Surrogate-model predictions

[ML-r2SCAN+rVV10] BeF2(10-11) covered by NdTe(100) (remark: this method failed a lab check: work of separation): work of separation = 0.7 J/m^2
[ML-r2SCAN+rVV10] TaN(10-10) [P-6m2] covered by TaB2(10-11): work of separation = 2.3 J/m^2
[ML-r2SCAN+rVV10] SrCN2(11-20) covered by AlInP2(100) [zincblende (110)]: work of separation = 1.1 J/m^2
[ML-r2SCAN+rVV10] interface between Sr(001) and Sr-terminated SrVO3(001) (remark: this method has passed no lab check, and failed one on pairs that react): work of separation = 0.9 J/m^2
[ML-r2SCAN+rVV10] Sc(0001) on ZnGa2O4(001) (spinel structure) (remark: this method failed a lab check: a work of adhesion's change between two substrates): work of separation = 3.2 J/m^2
[ML-r2SCAN+rVV10] Fm-3m Al(100) on P63/mcm Nb5N6(10-10): work of separation = 3 J/m^2
[ML-r2SCAN+rVV10] CoSi2(110) covered by Sr(0001): work of separation = 2.3 J/m^2
[ML-r2SCAN+rVV10] P63/mmc Sm(0001) on Pnma PdSi(101): work of separation = 3.1 J/m^2
[ML-r2SCAN+rVV10] P63/mmc Pt2Si3(10-10) on Im-3m Na(110): work of separation = 1.6 J/m^2
[ML-r2SCAN+rVV10] NaCl(100) covered by GeSe(100): work of separation = 0.2 J/m^2
[ML-r2SCAN+rVV10] MgB4(100) covered by LiGa(111) (remark: this method failed a lab check: work of separation): work of separation = 1.6 J/m^2
[ML-r2SCAN+rVV10] Pb(111) covered by PtSn(10-11): work of separation = 1.9 J/m^2